In place of calculations or measurements, all entries below give a machine-learned model's estimate of what the named method would yield. Some random noise has been added.

Result for the defect in germanium made by adding the Nb interstitial to a dopant-vacancy complex of composition P2V (remark: all defects neutral), ML-HSE06 level, interstitial trapping energy: 3.38 eV.
Turning to a single As atom replacing O next to S on the O sublattice in rhombohedral LaAlO3, the ML-HSE06 neutral-pair binding energy amounts to 1.06 eV.
Here the pair dissociation energy (energy needed to split the neutral pair into isolated neutral defects) for the Mn_i defect paired with substitutional Bi on the O site at nearest-neighbour distance in polar orthorhombic HfO2 is given by ML-HSE06 as 3.5 eV.
In ML-r2SCAN, the impurity-modified work of separation associated with Ni(111) on Si3N4(0001) (β-silicon nitride structure) with N impurities at 1.0e15 cm⁻² where the two meet (remark: not checked against measurements) is about 1.6 J/m2.
The ML-HSE06 prediction for the pairwise binding energy of tetragonal SrTiO3 containing As on the O sublattice and the Al_i defect as nearest neighbours (remark: all defects neutral) is about 3.8 eV.
The entry for Al(111)/C40-type TaSi2(11-21) with an amount of C equivalent to 0.89 ML between film and substrate (remark: not checked against measurements) records the ML-r2SCAN relaxed separation energy per unit area as about 1.6 J/m².
Based on ML-HSE06, the defect-defect binding energy for a single B interstitial taken up by an empty Sn lattice site in litharge-type SnO (remark: all defects neutral) is estimated at 2.79 eV.
We report the ML-HSE06 pair binding energy for an interstitial F atom adjacent to substitutional Co on the W site in bulk 2H-WSe2 (remark: all defects neutral) as about 1.1 eV.
For the binding energy (cost of moving the two defects far apart, all species neutral) of a defect pair in SiGe (F-43m) with one Sc atom in an interstitial position next to an extra Ta atom between lattice sites, ML-HSE06 yields 1.5 eV.
For the defect in Ge (Fd-3m) made by adding an interstitial S atom to a single Al3V defect, ML-HSE06 gives the interstitial binding energy (relative to the existing neutral cluster and a distant neutral interstitial, positive if bound) as about 5.6 eV.
If ML-r2SCAN is used for Mg(0001) bonded to B-ended aluminium diboride-type MgB2(0001) with 7.0e14 Cl atoms per square centimetre in between (remark: not checked against measurements), the resulting work of separation after relaxation is about 2.67 J/m².
In this work, the trap binding energy (last interstitial only, all species neutral, positive if trapped) for the Fe interstitial bound to the S4V complex in silicon at the ML-HSE06 level is about 1.2 eV.
We report the ML-HSE06 total neutral-cluster binding energy for a vacant site bordered by one Si and two C in substitutional positions in germanium as about 0.3 eV.
Result for C at an interstitial site sitting between the Nb3Rh film and the Si(110) surface (remark: an idealized interface), ML-r2SCAN level, best-site segregation energy (interface minus semiconductor interior): about -2.9 eV.
